Estimated by a model fitted to DFT

Within ML-r2SCAN+rVV10, the cubic TiRu(111)/orthorhombic GdAlO3(100) interface (remark: this method failed a lab check: work of separation) is found to have a work of separation (WoS) of 2.41 J/m^2.
Within ML-r2SCAN+rVV10, the rhombohedral Bi(01-12)/orthorhombic Ag2BaSnSe4(001) interface (remark: this method failed a lab check: work of separation) is found to have a work of separation (WoS) of 0.34 J/m^2.
Within ML-r2SCAN+rVV10, the fcc Th(100)/aragonite-type LaBO3(101) interface (remark: this method failed a lab check: work of separation) is found to have a work of separation (WoS) of 1.09 J/m^2.
P63/mmc Mg(0001) on I-4 ZnGa2Se4(100) was studied in ML-r2SCAN+rVV10 (remark: this method failed a lab check: work of separation), where its work of separation (WoS) equals 0.68 J/m^2.
Within ML-r2SCAN+rVV10, the cubic YPt3(110)/bcc K(100) interface is found to have a work of separation (WoS) of 1.84 J/m^2.
the orthorhombic PtSi(011)/α2-Ti3Al(20-21) interface was studied in ML-r2SCAN+rVV10, where its work of separation (WoS) equals 3.45 J/m^2.
Within ML-r2SCAN+rVV10, the cubic GaAs(100)/cubic CsPbCl3(100) interface is found to have a work of separation (WoS) of 0.65 J/m^2.
the NaCl-type ThGe(100)/tetragonal YSi2(001) interface was studied in ML-r2SCAN+rVV10, where its work of separation (WoS) equals 1.87 J/m^2.